Machine-learning estimates, not calculations

| compound | space group | case | theory | migration barrier [eV] |
|---|---|---|---|---|
| zinc-blende ZnSe | F-43m | C–vacancy pair moving on the Se sublattice, q = -2 | surrogate hybrid DFT (HSE06) | 2.36 |
| 4H-SiC | P63mc | Sn diffusing interstitially, q = +1 | ML-estimated hybrid DFT (HSE06) | 3.21 |
| zinc-blende BAs | F-43m | Pt diffusing interstitially, q = +1 | surrogate DFT (r2SCAN) | 1.34 |